The following values are all machine-learning estimates of the named functional's results, rather than calculations or measurements. Some random noise has been added.

Turning to Ru on Al's site next to Se on N's site in wurtzite AlN (P63mc), the ML-estimated hybrid DFT (HSE06) pairing energy (positive if bound) for neutral defects amounts to 1.84 eV.
At the ML-estimated r²SCAN+rVV10 level, the interfacial work of separation (both surfaces relaxed, impurity retained by the one that binds it more strongly) for Ag(111)/baddeleyite-type HfO2(001) with 0.85 ML of Mg between film and substrate (remark: this method failed a lab check: a work of adhesion's change between two substrates) is 1.5 J/m^2.
Note on a layer of Cu(111) on a substrate of NiSi(011) with 1.3e15 O atoms per square centimetre sandwiched between them (remark: this method has passed no lab check, and failed one on pairs that react): film-substrate work of separation (including relaxation, with the impurity remaining on the surface where it is more stable) with ML-estimated r²SCAN+rVV10 is about 1.37 J/m^2.
In ML-estimated DFT (r2SCAN), the segregation energy per atom (most stable interface position minus a position inside the semiconductor) associated with H at an interstitial site at the interface between CaGe and Si(110) (remark: an idealized interface) is -1.65 eV.
Within ML-estimated hybrid DFT (HSE06), the pair binding energy (positive = bound) for neutral pair from neutral constituents for a fluorine–arsenic defect pair (F_Te–As_Cd) in cubic cadmium telluride comes to 0.72 eV.
Evaluating the binding energy of the complex (energy released on pairing) for neutral defects for a defect pair of interstitial Na and P substituting for Zr (Na$_\text{i}$–P$_\text{Zr}$) in monoclinic ZrO$_{2}$ (P2$_{1}$/c) with ML-estimated hybrid DFT (HSE06) gives about 1.49 eV.
Entry for the Cr_W–O_Se center in 2H-tungsten diselenide: ML-estimated hybrid DFT (HSE06) binding energy (positive if they attract) (between neutral defects) = about -0.5 eV.
The ML-estimated hybrid DFT (HSE06) value of the binding energy of the complex (> 0 is attractive) for neutral pair from neutral constituents for the complex formed by interstitial F and Co in an interstitial position in cubic calcium difluoride is 5.9 eV.
For one Au atom in an interstitial position at the junction of NiSi2 and Si(110) (remark: an idealized interface), the dopant segregation energy (best interface site relative to the semiconductor interior, negative if the interface is preferred) at the ML-estimated DFT (r2SCAN) level of theory is about -1.26 eV.
